| formula | space group | system | functional | remark | result |
|---|---|---|---|---|---|
| AgSr2Si3 | Fmmm, No. 69 | - | ML-r2SCAN | - | bulk modulus 62 GPa |
| MoSi2N4 monolayer contacted by tungsten disilicide (110) | - | - | ML-r2SCAN+rVV10 with HSE06 band edges | this method failed a lab check | φBn 0.38 eV |
| tin diselenide monolayer contacted by tin(100) | - | - | ML-r2SCAN+rVV10 | - | work of adhesion W_adh for rigid separation 0.70 J/m^2 |
| Mn4O3S | P-43m, No. 215 | S_i migration, path: the easiest | ML-r2SCAN on a learned potential's paths | - | migration barrier Em 0.56 eV |
| ScZn12/zinc oxide (000-1) metal-semiconductor junction | - | - | ML-r2SCAN with HSE06 band edges | this method failed a lab check | φBn 0.11 eV |
| Y22Sr2GeP3S20 | P-1, No. 2 | neutral S vacancy (VS), in the sulfur-rich limit | ML-r2SCAN | - | ΔEf 4.88 eV |
| a-Si2Al2O7 on silicon | - | - | ML-r2SCAN with hybrid band edges | a learned potential made the glass; this method failed a lab check | conduction band discontinuity (Si2Al2O7 minus Si) 2.25 eV |
| In0.5625Al0.4375As/In0.1875Al0.8125As0.375Sb0.625 on InAs(001) | - | - | ML-HSE06+SOC | this method failed a lab check | conduction-band edge of In0.1875Al0.8125As0.375Sb0.625 above that of In0.5625Al0.4375As 0.75 eV |
| Al2CuPSe2(001) slab | I-4m2, No. 119 | - | an ML model of the study of adsorption in HSE06 (starting from r2SCAN's structures) | - | E_ads(H) from HSE06 1.54 eV |
| TlCdGa5O10 | P21/c | (11-1) surface | ML-r2SCAN | - | ionization potential 6.81 eV |
| SrCaZnGa | Amm2 | - | ML-r2SCAN | - | modulus of rigidity 16.5 GPa |
| VNi3/gallium phosphide (110) metal-semiconductor junction | - | - | ML-r2SCAN | - | interfacial energy 0.71 J/m^2 |
| Ba2OTe | P4/nmm, No. 129 | temp. 300 K | ML-r2SCAN+rVV10 | - | lattice thermal conductivity κ_pure of isotopically pure material 2.90 W m-1 K-1 |
| C8H6ClN3O2S4 | P-1, No. 2 | - | ML-r2SCAN+rVV10 | - | mh 5.8 m₀ |
| ScNiTe4W2 | P63/mmc, No. 194 | nickel–tungsten anti-site defect pair, charge: 0 | ML-r2SCAN | - | close anti-site pair energy 2.54 eV |
| largely disordered aluminum gate electrode on a-ZrO2 | - | - | ML-r2SCAN | a learned potential made the glass | work of adhesion Wad for rigid separation 2.26 J/m^2 |